Neural-network predictions (not simulated directly):

formula, space group, functional, resistivity ρ at 300 K [μΩ·cm]
triclinic Zr₂Ti₂H₄CN, "P1, triclinic", ML-r2SCAN, 37.4
Sc4SbS3, Pm-3m, ML-r2SCAN, 38.7
Ir2Si, P-3m1, ML-r2SCAN, 7.3
MnNbTc2, Fm-3m, ML-r2SCAN, 23.8
hexagonal Mg₃ZrAlCo₁₁, "P-62m, hexagonal", ML-PBEsol, 36.7
tetragonal titanium monophosphide (TiP), "I4mm, tetragonal", ML-PBEsol with spin–orbit coupling, 20.4
hexagonal ZnTi₃O₂, "P6₃/mmc, hexagonal", ML-r2SCAN, 93
cubic Ir₇NiSi₁₆, "Fm-3m, cubic", ML-r2SCAN, 22.5
rhombohedral Mo₃ON, "R3c, rhombohedral", ML-r2SCAN, 58
Ti11P3N4, Cmcm, ML-r2SCAN, 87
rhombohedral Nb₅AlFeN₉, "R3m, rhombohedral", ML-PBEsol, 156
tetragonal LaTa₂P₂, "I4/mmm, tetragonal", ML-r2SCAN, 34.2
rhombohedral Y₅SnSe₄, "R-3m, rhombohedral", ML-r2SCAN, 43.2
Zr10Sb3As3Ir2, P63/mcm, ML-PBEsol with spin–orbit coupling, 109
C15 ScCo₂, -, ML-PBEsol, 29.8
hexagonal ordered La₂Zr₀.₅Ti₀.₅Sc₅N₂, "P-6m2, hexagonal", ML-r2SCAN, 116
orthorhombic DyCo₃P₂, "Pmmn, orthorhombic", ML-PBEsol, 64
monoclinic LaEr₂Co₉B₆, "Pm, monoclinic", ML-r2SCAN, 44.5
K2S2Au, Immm, ML-r2SCAN, 46.0
orthorhombic Mn₁₁V₁₁CrMo, "Cmmm, orthorhombic", ML-PBEsol with spin–orbit coupling, 25.1
YAlCo, P-62m, ML-r2SCAN, 85
cubic Y₃Ni₆Ga₂, "Im-3m, cubic", ML-r2SCAN, 101
hexagonal La₈Y₃Mg₃Si₆Sn₈, "P-6, hexagonal", ML-PBEsol with spin–orbit coupling, 94
orthorhombic Ca₄AuGe₃, "Pmm2, orthorhombic", ML-r2SCAN, 57
tetragonal LaGa₂FeRu₂, "P-42m, tetragonal", ML-r2SCAN, 59
cubic ScPb₃, "Pm-3m, cubic", ML-PBEsol, 32.8
tetragonal YAg₂, "P4₂/mnm, tetragonal", ML-r2SCAN, 15.7
trigonal Nd₃Re₂SiN₄, "P-3m1, trigonal", ML-r2SCAN, 62
cubic MgAg₂Al, "Fm-3m, cubic", ML-r2SCAN, 5.2
tetragonal SiNi₃, "I4/mmm, tetragonal", ML-PBEsol, 11.5
cubic Ti₃Hg, "Pm-3n, cubic", ML-r2SCAN, 38.8
trigonal SrCu₉Sb₄, "P-3, trigonal", ML-r2SCAN, 35.5